Estimates, from a fitted model

# ML-estimated band-gap energy [eV]; ML-estimated bulk modulus B [GPa]; ML-estimated volume per atom [Å³]; ML-estimated energy of formation [eV/atom]
AgInSe4Sn 1.24, 29.5, 27.4, -0.46
Cs0.94K0.06Br (No. 225) 7.00, 14.9, 42.2, -2.09
P0.5AlSb0.5 (No. 216) 1.82, 74, 24.3, -0.50
InKP2Te6 1.29, 19.4, 32.8, -0.32
GaRb6Sb4Sm 0.84, 18.3, 40.1, -0.65
Ca0.15Zn0.85GeN2 3.06, 164, 12.04, -0.45
Cu1.6Ni0.4O (No. 224) 2.33, 121, 12.16, -0.69
Al12Hf2Hg3Se21Te4 2.09, 31.8, 26.9, -0.96
CsSn0.96Ge0.04Br3 1.80, 17.9, 38.5, -1.36
Au0.9Pd0.1I 1.46, 20.9, 31.4, -0.05
Cs2Mg0.9Hg5.1Se7 1.35, 29.8, 30.4, -0.65
Y0.9Er0.1P5 0.79, 65, 19.93, -0.64
LiGd0.2I0.8 (No. 225) 2.18, 22.1, 26.7, -1.20
Cd3AgAs0.25P0.75Se6 1.59, 40.8, 25.8, -0.44
Si0.8Sn0.2 0.79, 82, 22.5, 0.02
CaBaPdO3 1.45, 102, 15.42, -2.36
GdH2O5P (No. 4) 7.02, 81, 10.41, -2.55
Sn2SbS1.69Se0.31I3 1.57, 20.3, 33.1, -0.40
rubidium tetrathiophosphate 3.62, 18.0, 30.1, -1.21
HoKO6S2 5.73, 38.8, 15.05, -2.28
FeGa9O21Sm4 3.22, 163, 11.88, -2.66
Ga2S2Sb2SiTe6 0.98, 25.4, 30.0, -0.34
Ni(CO)2 2.62, 53, 12.68, -0.66
Cs0.4Na1.6S5 2.39, 15.8, 25.2, -0.66
Gd0.8Lu1.2SF4 (C2/c) 4.69, 96, 14.39, -3.87
AgCrPbSe3 0.52, 53, 23.0, -0.50
GdNaSe2 3.02, 39.8, 26.1, -1.90
Cu1.6168Ag0.1032Zn1.16Sn0.99Se4 1.02, 58, 23.2, -0.50
Zn0.6Hg0.4Te (No. 216) 0.85, 45.5, 30.0, -0.40
Bi3Te6Tl 0.22, 36.1, 33.6, -0.20
CdTe3 0.85, 26.3, 32.3, -0.19
K2SrNb2O7 3.40, 94, 14.48, -2.89